Cs2NaInF6 (Fm-3m) was studied in ML-DFT-HSE06, where its electronic permittivity equals 2.19.